compound, theory, density (d) [g/cm³]
melt-quenched amorphous Ta0.39Si0.37Y0.12Al0.12O2.08, an ML model of a learned potential, 4.7
melt-quenched amorphous silicon magnesium tantalum oxynitride (Si0.82Mg0.12Ta0.06O1.057N0.569), an ML model of a learned potential, 3.0
melt-quenched amorphous S0.7Ga0.16Ge0.14, an ML model of a learned potential, 2.7
amorphous As88Sc12 oxynitride with 36% N, an ML model of a learned potential, 4.1
amorphous La76As24 oxynitride with 40% N, an ML model of a learned potential, 5.7
melt-quenched amorphous Y0.66La0.25Si0.09O1.55, an ML model of a learned potential, 5.1
amorphous Si16Ge15Se69, an ML model of a learned potential, 3.4
melt-quenched amorphous Si0.58Ti0.28Ta0.14O2.07, an ML model of a learned potential, 3.2
melt-quenched amorphous Se0.58As0.36S0.06, an ML model of a learned potential, 4.1
melt-quenched amorphous Ga0.41Te0.41Si0.11Se0.07, an ML model of a learned potential, 4.8
"non-crystalline Si-Sc-Ti-O-N (cation ratio Si:Sc:Ti = 77:17:6, N/(N+O) = 0.06)", an ML model of a learned potential, 2.5
amorphous Si49Mg46Ti5 oxynitride with 28% N, an ML model of a learned potential, 2.8
amorphous Ge95Ti5 oxynitride with 35% N, an ML model of a learned potential, 3.8
melt-quenched amorphous Ge0.43Te0.28Se0.2Si0.09, an ML model of a learned potential, 4.8
melt-quenched amorphous Se0.54Ge0.37Ta0.09, an ML model of a learned potential, 4.8
melt-quenched amorphous gallium titanium aluminum oxynitride (Ga0.87Ti0.09Al0.04O1.067N0.319), an ML model of a learned potential, 4.3
amorphous Al73Ge19Y8 oxide, an ML model of a learned potential, 3.4
melt-quenched amorphous Ge0.62Te0.38, an ML model of a learned potential, 5.2
melt-quenched amorphous Al0.72Ta0.2Si0.08O1.74, an ML model of a learned potential, 4.2
melt-quenched amorphous Se0.87Ga0.13, an ML model of a learned potential, 4.2
melt-quenched amorphous Te0.62As0.23Si0.15, an ML model of a learned potential, 4.9
melt-quenched amorphous Mg0.5Si0.31Al0.19O1.41, an ML model of a learned potential, 2.7
melt-quenched amorphous Te0.68As0.24Si0.08, an ML model of a learned potential, 5.2
amorphous Si50Y32Al13Ti5 oxide, an ML model of a learned potential, 3.3
melt-quenched amorphous Ga0.58Al0.42Ox, an ML model of a learned potential, 3.8
amorphous Ge42As24S34, an ML model of a learned potential, 4.0
melt-quenched amorphous silicon scandium aluminum lanthanum oxynitride (Si0.57Sc0.23Al0.11La0.09O1.629N0.104), an ML model of a learned potential, 3.1
amorphous S54Y35Sr11 oxide, an ML model of a learned potential, 3.8
amorphous As92Al8 oxide, an ML model of a learned potential, 3.4
melt-quenched amorphous germanium scandium oxynitride (Ge0.89Sc0.11O1.803N0.095), an ML model of a learned potential, 3.4
melt-quenched amorphous aluminum silicon lanthanum oxynitride (Al0.7Si0.26La0.04O1.048N0.388), an ML model of a learned potential, 3.1
melt-quenched amorphous Ge0.32Se0.28Si0.21Te0.19, an ML model of a learned potential, 4.3